Surrogate-model predictions for known or invented materials (not calculations):

Task: estimate the ML-RPBE result for the (110) Nb5Te4 surface [No. 87].
Answer: H adsorption energy (RPBE) 0.3 eV

Task: estimate the ML-r²SCAN result for the (11-1) Sm2Ru2Sn surface [No. 15].
Answer: r²SCAN adsorption energy of H -1.0 eV

Q: What does an ML model of the study of adsorption in HSE06 (starting from r2SCAN's structures) give for the (120) surface of Mn2Pd5Sn [Pmm2]?
A: The HSE06-calculated hydrogen adsorption energy ΔE_H is -0.6 eV.

Task: estimate the ML-r²SCAN result for the (11-2) La8Zn2Al surface [No. 12].
Answer: OOH adsorption energy (r2SCAN) 1.2 eV

Q: What does an ML model of the study of adsorption in HSE06 (starting from r2SCAN+rVV10's structures) give for the (001) HfV2Pt4 surface [No. 139]?
A: The HSE06-calculated sulfur adsorption energy ΔE_S is -1.5 eV.

Task: estimate the ML-RPBE result for the (20-1) surface of La2TbAu2Cu4 [C2/m].
Answer: ΔE_CO* (RPBE) -1.0 eV

Task: estimate the ML model of the study of adsorption in HSE06 (starting from r2SCAN's structures) result for the (0001) surface of RaCd2As2 [P-3m1].
Answer: adsorption energy E_ads of HCOO calculated with the HSE06 hybrid functional -0.4 eV

Q: What does an ML model of the study of adsorption in HSE06+D4 (starting from r2SCAN+rVV10's structures) give for the (110) Co2FeAg surface [No. 225]?
A: The CO adsorption energy (HSE06+D4) is -1.9 eV.

Q: What does an ML model of the study of adsorption in HSE06+D4 (starting from r2SCAN+rVV10's structures) give for the (111) surface of Zr3Co3C [Fd-3m]?
A: The oxygen adsorption energy E_ads at the HSE06-D4 level is -2.9 eV.

Q: What does ML-RPBE give for the (51-1) RhIr2Pt2 surface [No. 12]?
A: The ΔE_COOH* (RPBE) is -0.7 eV.

Q: What does ML-RPBE give for the (0001) TiPt11 surface [No. 164]?
A: The H adsorption energy (RPBE) is -0.3 eV.

Q: What does an ML model of the study of adsorption in HSE06 (starting from r2SCAN's structures) give for the (201) ScPd5In4 surface [No. 123]?
A: The HSE06-calculated nitrogen adsorption energy ΔE_N is 0.0 eV.

Task: estimate the ML-RPBE result for the (001) Ni16BeB15 surface [No. 38].
Answer: ΔE_OH* (RPBE) -0.5 eV

Q: What does an ML model of the study of adsorption in HSE06+D4 (starting from r2SCAN+rVV10's structures) give for the (001) Sr3ZnSb2N6 surface [No. 4]?
A: The sulfur adsorption energy E_ads at the HSE06-D4 level is -1.0 eV.

Task: estimate the ML-RPBE result for the (0001) AgSbSe2 surface [No. 166].
Answer: H adsorption energy (RPBE) 0.9 eV

Q: What does ML-r²SCAN give for the (131) Cu6Al5 surface [No. 65]?
A: The r²SCAN adsorption energy of O is -1.4 eV.